Machine-learning estimates, not calculations

[ML-estimated HSE06] bixbyite In2O3, I_O-Sc_In complex (remark: shallow levels aren't counted): energy of the +4/+3 transition above the valence band top = 0.14 eV
[ML-HSE06] hexagonal La2O3 (space group P-3m1), B at a La site next to an extra, interstitial Co atom (remark: shallow levels aren't counted): transition level above valence band (+4/+3) = 0.29 eV
[ML-predicted HSE06] zircon-type HfSiO4, single As atom replacing Hf and one N atom in an interstitial position on neighbouring sites (remark: shallow levels aren't counted): E(+4/+3) − E_VBM = 0.48 eV
[surrogate HSE06] α-Al2O3, single S atom replacing O paired with substitutional Zn on the Al site at nearest-neighbour distance (remark: shallow levels aren't counted): E(0/-1) − E_VBM = 2.35 eV
[ML-predicted HSE06] m-ZrO2, complex of one Ga atom in place of a host Zr atom and an interstitial Cr atom at nearest-neighbour separation (remark: shallow levels aren't counted): 0/-1 ionization level above the VBM = 4.2 eV
[ML-estimated HSE06] HfZrO4 (space group Pc), interstitial K beside substitutional Br on the O sublattice, an ordered alloy (remark: shallow levels aren't counted): transition level above valence band (+4/+2) = 0.68 eV
[surrogate HSE06] h-BN (space group P63/mmc), B replacing a N atom next to Fe replacing a B atom (remark: shallow levels aren't counted): -1/-2 ionization level above the VBM = 4.93 eV
[ML-estimated HSE06] wurtzite AlN, K_Al-Li_i complex (remark: shallow levels aren't counted): transition level above valence band (0/-1) = 1.49 eV
[estimated HSE06] rhombohedral LaAlO3 (space group R-3c), nearest-neighbour pair of B substituting for La and Si occupying one La site (remark: shallow levels aren't counted): +3/+2 charge-state transition energy above the VBM = 0.41 eV
[ML-predicted HSE06] bixbyite Y2O3, complex of hafnium replacing an yttrium atom and interstitial sodium (remark: shallow levels aren't counted): ε(+1/0) above the valence band maximum = 5.09 eV
[ML-estimated HSE06] monoclinic HfO2, substitutional Sc on the Hf sublattice next to Si at a Hf site (remark: shallow levels aren't counted): transition level above valence band (+1/0) = 0.5 eV
[surrogate HSE06] wurtzite GaN, manganese on the gallium site paired with a molybdenum atom occupying a gallium site (remark: shallow levels aren't counted): 0/-1 thermodynamic level (from VBM) = 2.85 eV